HgBeSe2 [I-42d, No. 122], Al substitutional on Be, Δμ at the growth limit of lowest defect ΔHf by ML-r2SCAN with HSE06 band edges (remark: further charges may be stable) => formation energy with Fermi level in mid gap -0.10 eV
In5Ga5As8P2 [C2/m, No. 12], As on the In site, Δμ at the growth limit of lowest defect ΔHf by ML-r2SCAN+rVV10 with HSE06 band edges (remark: further charges may be stable) => formation energy with Fermi level in mid gap 1.29 eV
Rb2Nb2Bi2B4O15 [Pca2_1, No. 29], vacant O site, Δμ at the growth limit of lowest defect ΔHf by ML-r2SCAN with HSE06 band edges (remark: further charges may be stable) => formation energy with Fermi level in mid gap 0.15 eV
YSi3N5 [P2_12_12_1, No. 19], Al substitutional on Si, Δμ at the growth limit of lowest defect ΔHf by ML-r2SCAN with HSE06 band edges (remark: further charges may be stable) => formation energy with Fermi level in mid gap 0.62 eV
BiTa7O19 [P-6c2, No. 188], F substitutional on O, Δμ at the growth limit of lowest defect ΔHf by ML-r2SCAN with HSE06 band edges (remark: further charges may be stable) => formation energy with Fermi level in mid gap -0.57 eV
KLi2FeO3 [Cmcm, No. 63], vacant O site, Δμ at the growth limit of lowest defect ΔHf by ML-r2SCAN with HSE06 band edges (remark: further charges may be stable) => formation energy with Fermi level in mid gap 1.44 eV
GaTaO4 [P2/c], interstitial As by an ML model of the study of a defect (r2SCAN, against HSE06's band edges, with one trapped carrier's self-interaction removed) (remark: further charges may be stable) => defect's formation energy in mid-gap, under the growth that favours it 3.05 eV
strontium orthotitanate (Sr2TiO4) [P2_1/c, No. 14], vacant O site, Δμ at the growth limit of lowest defect ΔHf by ML-r2SCAN with HSE06 band edges (remark: further charges may be stable) => formation energy with Fermi level in mid gap -0.70 eV
Si2AsNI2 [P2/m, No. 10], S substitutional on I by an ML model of the study of a defect (r2SCAN+rVV10, against HSE06's band edges, with one trapped carrier's self-interaction removed) (remark: further charges may be stable) => defect's formation energy in mid-gap, under the growth that favours it 0.92 eV
BeAl2Se4 [I-4, No. 82], Al self-interstitial, Δμ at the growth limit of lowest defect ΔHf by ML-r2SCAN+rVV10 with HSE06 band edges (remark: further charges may be stable) => formation energy with Fermi level in mid gap 2.56 eV
trigonal hafnium molybdate [P-31c, No. 163], Al substitutional on Hf by an ML model of the study of a defect (r2SCAN+rVV10, against HSE06's band edges) (remark: further charges may be stable) => defect's formation energy in mid-gap, under the growth that favours it 1.32 eV
Sr2SnSe4 [P2_1/m, No. 11], vacant Sr site, Δμ at the growth limit of lowest defect ΔHf by ML-r2SCAN+rVV10 with HSE06 band edges (remark: further charges may be stable) => formation energy with Fermi level in mid gap 0.89 eV
Ag3AuSeS [I2_13, No. 199], Eu substitutional on Ag, Δμ at the growth limit of lowest defect ΔHf by ML-r2SCAN with HSE06 band edges (remark: further charges may be stable) => formation energy with Fermi level in mid gap 0.86 eV
GaP [F-43m], Se on P's site, in the growth that favours it most by ML-r2SCAN with HSE06 band edges (remark: further charges may be stable) => formation energy with Fermi level in mid gap 0.42 eV
MgCdP2O7 [C2, No. 5], Cd self-interstitial, Δμ at the growth limit of lowest defect ΔHf by ML-r2SCAN with HSE06 band edges (remark: further charges may be stable) => formation energy with Fermi level in mid gap 2.52 eV
Pb3SrZn2W2O12 [R3m, No. 160], vacant Sr site, Δμ at the growth limit of lowest defect ΔHf by ML-r2SCAN with HSE06 band edges (remark: further charges may be stable) => formation energy with Fermi level in mid gap 0.71 eV